Task: estimate the ML-r2SCAN+rVV10 result for Fd-3m HfW2(100) on I4/mmm Sr3Ti2O7(001) (remark: this method failed a lab check).
Answer: work of interfacial separation 2.22 J/m²